Estimated by a model fitted to DFT

Crystal  Method  Separation work [J m-2]
P4/mmm CuAu(101) on I4/mmm In(101)  ML-estimated r2SCAN+rVV10  1.8
cubic Co2FeAl(110)/orthorhombic NiB(010)  ML-estimated r2SCAN+rVV10  3.8
orthorhombic CaZrO3(010)/tetragonal AgIn5Se8(001)  ML-estimated r2SCAN+rVV10  0.7
I4/mmm NbPd3(101) on Fm-3m Co(110)  ML-estimated r2SCAN+rVV10  5.1
cubic Pd3Sn(111)/cubic Pt(110)  ML-estimated r2SCAN+rVV10  3.3
Pm-3m CuAu3(111) on Pm-3m NdCd(111)  ML-estimated r2SCAN+rVV10  2.9
orthorhombic BeAl2O4(100)/tetragonal Bi2O2Se(112)  ML-estimated r2SCAN+rVV10  1.7
tetragonal TiAl(101)/cubic ScRh3(111)  ML-estimated r2SCAN+rVV10  4.9